A fitted model's guesses for real and hypothetical materials (not calculations)

Mo8Cr2Mn2Y3C14 (C2/m, monoclinic) / ML-r2SCAN / total magnetic moment per atom 0.00 Bohr magnetons per atom
TlSr3RhO6 (R-3c) / ML-r2SCAN / total magnetic moment per atom 0.00 Bohr magnetons per atom
tantalum monosulfide (Pm-3m, cubic) / ML-r²SCAN+rVV10 / total magnetic moment per atom 0.00 Bohr magnetons per atom
In2BiSe (I41/amd) / ML-r²SCAN+rVV10 / total magnetic moment per atom 0.00 Bohr magnetons per atom